At the ML-HSE06 level, a (11-20) slab of Ca₃ZnO₄ in R-3m, no. 166 (from the bulk band edges) shows an ionisation energy of 5.00 eV.
According to ML-r²SCAN+U, a (010) slab of Ba₂NiUO₆ in P2₁/c, no. 14 (from the bulk band edges) has an ionisation energy of 5.83 eV.
According to ML-r²SCAN, a (120) slab of Cu₂SnGeS₄ in Pmn2₁, no. 31 (from the bulk band edges) has an ionisation energy of 5.03 eV.
According to ML-HSE06, a (10-14) slab of AlRhO₃ in R-3, no. 148 (from the bulk band edges) has an ionisation energy of 7.41 eV.